ML estimates for possibly hypothetical materials (not calculations).

Calculations on RbIn₂Br₈ (space group C2/m, monoclinic) with ML-r2SCAN+U+rVV10 yield an energy of formation of -1.0 eV per atom.
With ML-HSE06+SOC, we obtain for the junction between In₀.₀₆₂₅Ga₀.₉₃₇₅As and Al₀.₇₅Ga₀.₂₅As₀.₆₂₅P₀.₃₇₅, strained to GaAs (001) (remark: this method failed a lab check) a hole barrier from the first layer into the second of 0.6 eV.
Calculations on a (010)-oriented surface of K₂CaGeTe₃Se (space group Cm, monoclinic) with an ML model of the study of adsorption in HSE06+D4 (starting from r2SCAN+rVV10's structures) yield an adsorption energy of S by HSE06+D4 of -0.2 eV.
Calculations on a (100)-oriented surface of KCsBiCl₅ (space group C2/c, monoclinic) with ML-r²SCAN yield an ionization potential of 6.6 eV.
With ML-r²SCAN, we obtain for a (100)-oriented surface of TiPtSn (space group F-43m, cubic) a surface energy of 2.0 J/m².
With an ML model of the study of a defect (r2SCAN, against HSE06's band edges), we obtain for the Sn self-interstitial in CrSnSbO₆ (space group P-31c, trigonal) (remark: further charges may be stable) a defect's formation energy in mid-gap, under the growth that favours it of 3.5 eV.
With ML-r²SCAN, we obtain for NbPd2Au2 (space group C2/m) a plasma frequency of 3.7 eV.
With ML-r2SCAN+rVV10 with HSE06 band edges, we obtain for ML MoSe₂ supported on CoSi₂(110) (remark: this method failed a lab check) an electron barrier of 0.7 eV.
With ML-r²SCAN, we obtain for a (10-1)-oriented surface of LiEuAsS₃ (space group P2₁/c, monoclinic) a surface energy of 0.4 J/m².
Calculations on a-TiO₂ on Ge₇Sn with ML-r2SCAN with hybrid band edges (remark: a learned potential made the glass; this method failed a lab check) yield an electron barrier of 1.4 eV.
With ML-RPBE, we obtain for a (112)-oriented surface of BaAuAl₄ (space group Cmcm, orthorhombic) an adsorption energy of H by RPBE of -0.3 eV.
Calculations on amorphous SiO2/HfO2 with an oxide layer of 75% V and 25% La with ML-r²SCAN (remark: a learned potential made the glass; this method failed a lab check; the HfO2 is largely crystalline) yield a threshold shift of -0.32 V.
Calculations on La₃SbS₇ (space group Cmcm, orthorhombic) with ML-r²SCAN yield a mean electron mass of 0.6 electron masses.
With ML-r²SCAN, we obtain for a (10-12)-oriented surface of CaHgGe (space group P6₃/mmc, hexagonal) a work function of 3.7 eV.
With ML-r²SCAN, we obtain for Th₆Cd₂₃ (space group Fm-3m, cubic) a plasma frequency of 2.8 eV.
With ML-r²SCAN, we obtain for Cu₂SnSiS₄ (space group C2/m, monoclinic) a shear modulus of 22 GPa.